Rough figures, taken from calculations and perturbed at random.

For interstitial Hf diffusion in calcium fluoride (Fm-3m, fluorite-type, 2+ charge state, unpaired electrons: 2), we find the approximate DFT (r2SCAN) Em (3D) to be about 2.60 eV.
The energy of an interstitial in bulk GaAs relative to the main interface site for interstitial H at the AlAs/GaAs(001) interface (1.56 × 10¹⁴ atoms per square centimeter) (remark: a nearly equal site gives another shift), according to approximate DFT (r2SCAN), is about 0.09 eV.
Based on approximate hybrid DFT (HSE06), the binding energy Eb (energy cost of separating the pair) for neutral defects for the O vacancy complexed with H in an interstitial position in baddeleyite (zirconium oxide) (remark: the atom fills the vacancy) is estimated at 2.69 eV.
Result for Cu as an interstitial at the interface of In0.5Al0.5As on In0.5Ga0.5As(001) (1.44×10¹⁴ per cm²), approximate DFT (r2SCAN) level, energy change on moving the impurity from the interior of In0.5Ga0.5As to the interior of In0.5Al0.5As: about 0.0 eV.
The valence band offset (film relative to the substrate) for Sr2Ta2O7(010) (Cmcm)/Bi2O2Se(103) (I4/mmm), according to approximate r2SCAN+rVV10 with HSE06 band edges, is about -2.5 eV.
Question: For V_Ta-mediated Re_Ta diffusion in tantalum mononitride (P-6m2, WC-type), what is the highest solute-jump saddle-point energy Esp in approximate DFT (r2SCAN)? Answer: about 3.72 eV.
Note that the approximate hybrid DFT (HSE06) E_mig along [0 0 1] for Au migration by the interstitial mechanism in Si3N4 (P63/m, β-phase, charge +1) is 0.12 eV.
The binding energy Eb (energy cost of separating the pair) for neutral defects that approximate hybrid DFT (HSE06) assigns to As on Si's site next to Mg on Si's site in 4H-SiC (P63mc) is 2.67 eV.
For 1L-InSe on a Sc(0001) electrode (remark: the sheet didn't stay whole), the unrelaxed work of adhesion expected from approximate r2SCAN+rVV10 is about 6.90 J m⁻².
For the junction between InAlSb (In content 75%) and In0.875Ga0.125As0.0625Sb0.9375 on In0.75Al0.25Sb(001) (remark: a layer has next to no gap), approximate HSE06 with spin–orbit coupling gives the valence band offset (first layer relative to the second layer) as -0.2 eV.
The metastable (2-/3-) level relative to the valence band maximum obtained with approximate DFT (r2SCAN) for a Mg atom occupying a Hf lattice site complexed with a Sr atom occupying a Hf lattice site in o-hafnium dioxide (Pca2_1) (remark: the host may rearrange around Mg_Hf–Sr_Hf(-2)) is about 0.77 eV.
Q: What is the approximate r2SCAN+rVV10 with HSE06 band edges valence band offset (bottom layer relative to the top layer) for a vertical WTeSe/WSe2 heterostructure of monolayers (remark: this method failed a lab check: barrier for holes)? A: 0.47 eV.
The ΔSBH for electrons for a-Ti0.50(Si,Ge)0.50/Si0.5Ge0.5 (wide contact sample 7, dopant: S on Ge, plane 3, site 6, NN: 1 Ge, 3 Si), according to approximate r2SCAN (VASP, relaxed), is about -0.3 eV.
Evaluating the binding energy Eb (energy cost of separating the pair) for neutral defects for a N atom occupying an As lattice site complexed with a Si atom occupying an As lattice site in ZB gallium(III) arsenide with approximate hybrid DFT (HSE06) gives 0.2 eV.
We report the approximate DFT (r2SCAN) (1+/1-) level relative to the valence band maximum for H in an interstitial position in hexagonal germanium oxide (remark: the host may rearrange around H_i(-1)) as about 3.99 eV.
For Tl in place of Ge or Si at the interface of Ge on Si(110) (0.8×10¹⁴ per cm²), the E_seg (from bulk Ge) at the approximate DFT (r2SCAN) level of theory is about 0.0 eV.
Density functional theory with approximate DFT (r2SCAN) puts the vacancy formation energy E_f for Au migration by the vacancy mechanism in Ir (Fm-3m, fcc, on Ir's site, paired with a vacancy of Ir) at about 1.4 eV.
In the approximate DFT (r2SCAN) description of S in the Rh matrix (T = 850 K), the strongest segregation energy is about -2.12 eV.
